Estimated by a model fitted to DFT

Q: What does surrogate r2SCAN+rVV10 give for Im-3 IrAs3(100) on Fd-3m Si(100)?
A: The work of separation is 2.01 J/m2.

Task: estimate the surrogate r2SCAN+rVV10 result for LaAsTe(101) (Pnma) with a TaNi3(010) (Pmmn) overlayer (remark: this method failed a lab check: work of separation).
Answer: work of separation 2.3 J/m2

Q: What does surrogate r2SCAN+rVV10 give for ZrB2(10-11) (P6/mmm) with a TbTe(100) (Fm-3m) overlayer?
A: The work of separation is 1.41 J/m2.

Q: What does surrogate r2SCAN+rVV10 give for SrGa4(103) (I4/mmm) with an Ag(111) (Fm-3m) overlayer?
A: The work of separation is 1.59 J/m2.

Q: What does surrogate r2SCAN+rVV10 give for Pm-3m NbRh3(110) on P63/mmc Hf(10-11)?
A: The work of separation is 5.39 J/m2.

Q: What does surrogate r2SCAN+rVV10 give for BN(0001) (P63/mmc) with a Ta6S(001) (C2/c) overlayer (remark: this method failed a lab check: work of separation)?
A: The work of separation is 0.62 J/m2.

Task: estimate the surrogate r2SCAN+rVV10 result for Pm-3n V3Si(100) on Fm-3m Li2S(111) (remark: this method failed a lab check: work of separation).
Answer: work of separation 1.01 J/m2

Task: estimate the surrogate r2SCAN+rVV10 result for AgCl(110) (Fm-3m) with a Nb2GaC(0001) (P63/mmc) overlayer (remark: this method failed a lab check: work of separation).
Answer: work of separation 2.7 J/m2

Task: estimate the surrogate r2SCAN+rVV10 result for Fm-3m Na2S(110) on F-43m SiGe(110).
Answer: work of separation 0.93 J/m2

Task: estimate the surrogate r2SCAN+rVV10 result for PrBr3(10-11) (P63/m) with a NaCl(110) (Fm-3m) overlayer.
Answer: work of separation 0.25 J/m2

Q: What does surrogate r2SCAN+rVV10 give for CaSe(100) (Fm-3m) with a Ti2AlN(0001) (P63/mmc) overlayer (remark: this method failed a lab check: work of separation)?
A: The work of separation is 1.46 J/m2.

Task: estimate the surrogate r2SCAN+rVV10 result for PtSn(10-11) (P63/mmc) with a Mo2N(001) (I41/amd) overlayer.
Answer: work of separation 2.81 J/m2